crystal & theory & remark & conduction band discontinuity ΔEc (positive if higher in the second layer) [eV] \\
\hline
β-Al₀.₇₅In₀.₂₅GaO₃/β-Al₁.₅In₀.₅O₃ heterostructure (substrate: β-Al₀.₅In₀.₂₅Ga₁.₂₅O₃(010)) & an ML model of a dielectric-dependent hybrid + spin-orbit coupling & this method failed a lab check & 0.30 \\
β-Al₁.₂₅Ga₀.₇₅O₃/β-Al₀.₇₅In₀.₂₅GaO₃ heterostructure (substrate: β-Al₀.₅In₀.₅GaO₃(010)) & an ML model of a dielectric-dependent hybrid + spin-orbit coupling & this method failed a lab check & -0.68 \\